Machine-learning estimates, not calculations

[surrogate HSE06] ferroelectric orthorhombic HfO2, aluminum in place of one hafnium atom paired with an extra, interstitial oxygen atom (remark: shallow levels aren't counted): +2/+1 level, VBM-referenced = 0.69 eV
[ML-HSE06] rutile GeO2, Ga substituting for O paired with substitutional W on the Ge sublattice: binding energy (positive if they attract) (Ga_O(+3) + W_Ge(+2) → Ga_O–W_Ge(+5)) = -1.39 eV
[ML-HSE06] α-Al2O3, Ag on Al's site next to Ti on Al's site: binding energy (Fermi level at the conduction band's bottom) = -0.71 eV
[surrogate HSE06] wurtzite AlN, Cl at a site normally held by N and one Li atom in place of a host Al atom on neighbouring sites: Fermi-level-dependent binding energy at mid-gap = 3.23 eV
[ML-predicted HSE06] wurtzite GaN (P63mc), nearest-neighbor pair of a niobium atom occupying a gallium site and a fluorine atom occupying a nitrogen site: pair binding energy at total charge +2 = 0.51 eV
[surrogate HSE06] cubic In2O3, F on O's site next to interstitial O: complex binding energy for total charge -1 = 1.88 eV
[estimated HSE06] diamond cubic Si (Fd-3m), Cl-on-Si substitution as a nearest neighbour of As at a site normally held by Si: binding energy for all-neutral constituents = 1.52 eV
[surrogate r2SCAN] TiO2 (I41/amd), interstitial Sn atom [+2], anatase: migration barrier = 1.22 eV
[surrogate HSE06] SiC (F-43m), Ba migration by the vacancy mechanism, 3C, on C's site, paired with a vacancy of C, charge -4: migration barrier = 4.72 eV
[surrogate HSE06] bulk hexagonal BN, first-neighbour pair formed by P occupying one B site and Be at a site normally held by B (remark: shallow levels aren't counted): transition level below conduction band (+1/-1) = 1.68 eV
[ML-predicted HSE06] monoclinic ZrO2 (P21/c), complex of one F atom in an interstitial position and substitutional Se on the O site at nearest-neighbour separation (remark: shallow levels aren't counted): transition level below conduction band (+4/+3) = 4.83 eV
[surrogate r2SCAN] wurtzite BeO, interstitially diffusing P, q = +1: migration barrier = 1.49 eV